# A fitted model's guesses for known or invented materials

| crystal | method | remark | work of separation [J/m²] |
|---|---|---|---|
| bilayer Pb₂Bi₂S₅ | ML-r2SCAN+rVV10 | this method failed a lab check | 0.286 |
| bilayer Bi | ML-r2SCAN+rVV10 | this method failed a lab check | 0.374 |
| bilayer PtLa₂S₄ | ML-r2SCAN+rVV10 | this method failed a lab check | 0.379 |
| bilayer AgSeN₂H₃ | ML-r2SCAN+rVV10 | this method failed a lab check | 0.361 |
| bilayer NbMn₂Te₃ | ML-r2SCAN+rVV10 | this method failed a lab check | 0.329 |
| bilayer HfZrSe4 | ML-r2SCAN+rVV10 | this method failed a lab check | 0.285 |
| bilayer ZrTe | ML-r2SCAN+rVV10 | this method failed a lab check | 0.493 |
| bilayer CuCl(OH) | ML-r2SCAN+rVV10 | this method failed a lab check | 0.449 |
| bilayer LaI₂ | ML-r2SCAN+rVV10 | this method failed a lab check | 0.211 |
| bilayer MgAl₂Se₄ | ML-r2SCAN+rVV10 | this method failed a lab check | 0.234 |
| bilayer VPS4 | ML-r2SCAN+rVV10 | this method failed a lab check | 0.246 |
| bilayer Ta2Se2O7F2 | ML-r2SCAN+rVV10 | this method failed a lab check | 0.458 |
| bilayer PbBi₂Te₄ | ML-r2SCAN+rVV10 | this method failed a lab check | 0.307 |
| bilayer Nb3ISe8 | ML-r2SCAN+rVV10 | this method failed a lab check | 0.311 |
| bilayer AcAgP₂S₆ | ML-r2SCAN+rVV10 | this method failed a lab check | 0.256 |
| bilayer NbTcTe₄ | ML-r2SCAN+rVV10 | this method failed a lab check | 0.348 |